Estimates, from a fitted model

Columns: ML-estimated Debye temperature Θ_D [K]; ML-estimated volume per atom [Å^3]; ML-estimated Young modulus [gigapascals]; ML-estimated room-temperature thermal conductivity [W/(m K)]; ML-estimated linear thermal expansivity [10⁻⁶/K]
scandium yttrium telluride Sc₀.₉₄Y₀.₀₆Te₁.₆: 234 29.2 66 1.36 14
RbTlZrTe3: 134 35.4 31.5 0.51 22
Mn₃Si₂O₆: 524 11.63 129 3.07 9
FeO₃Sb: 402 12.80 128 5.1 9
lanthanum zinc silicide LaZnSi: 360 22.7 135 9.0 12
HoAs₂Au: 219 19.86 98 13.6 14
GdSiIr2C: 270 15.06 211 11.9 8
Co₂RbSiF₉: 354 13.60 63 1.60 17
CsSiSe₆: 153 30.5 21.4 0.57 26
NdCuP: 349 19.02 138 9.5 12
AlSnTe3: 167 31.8 35.2 0.67 14
titanium iridium fluoride Ti₃Ir₂F₃: 342 13.08 169 5.6 11
TiSn: 321 20.3 137 4.42 12
Sr₂GeS₄: 255 25.3 47.8 1.34 14
Pm-3n Cu3Os: 327 12.47 183 29.0 11
ZrRhMgVHf: 272 18.54 130 10.2 10
Si₂Pt: 361 15.51 188 30.1 10
beryllium sulfide Be₁₂S: 1072 8.82 268 51 11
NdSi₁.₄Mg₀.₆: 399 21.6 134 7.9 12
CaAs2Pt2: 210 18.69 69 20.4 15
Sb₂Pt₃Sn₅: 214 23.0 108 17.0 11
gold gallium oxide AuGaO₃: 334 12.19 132 7.8 8
niobium nickel cobalt antimonide Nb₀.₇₂₂₅Ni₀.₁₂₇₅CoSb: 354 17.25 181 4.39 10
silver silicide AgSi₅: 421 18.51 111 12.9 7.0
barium cadmium phosphide Ba₃Cd₂P₄: 250 27.9 70 1.47 14
CrSn: 316 18.08 115 4.73 16
NiHfSr₆Ba₃Sb₈: 196 34.8 53 0.67 16
LaSr₀.₁₉Ba₀.₈₁NiO₄: 357 13.86 145 3.09 13
Hf-Pd-Cu-Al compound HfPd₁.₂Cu₀.₈Al: 226 15.59 104 14.5 13
Cr₁.₉₇Fe₀.₀₃GeC: 473 11.34 212 16.3 12
LuSi₂Co₂ (I4/mmm, tetragonal): 423 14.33 246 35.6 10
cobalt selenide Co₁₇Se₁₅: 300 15.94 109 4.16 14